Properties predicted by machine learning for known or invented materials

ML-r2SCAN meta-GGA run on Co2Sc3Li2Si4 (Immm, orthorhombic) finished: reflectance at 633 nm = 47.2 %
ML-r2SCAN meta-GGA run on V3K4AsS8O36 (Cc, monoclinic) finished: AU = 0.73
ML-r2SCAN meta-GGA run on SmTmAtBrO2 (P1) finished: highest longitudinal-optic (LO) polar mode frequency = 590 cm-1
ML-r2SCAN meta-GGA run on BaPrMgTaO6 (F-43m) finished: E_coh (SOC) = 6.55 eV atom⁻¹